Estimated by a model fitted to DFT

Compound; Case; Theory; Result
α-Al2O3; first-neighbour pair formed by W at a site normally held by Al and one Cu atom in place of a host Al atom; ML-predicted HSE06; pair binding energy at total charge +2 1.56 eV
rutile TiO2; mobile interstitial Pt with charge +4; ML-HSE06; energy barrier for diffusion (excluding formation) 1.83 eV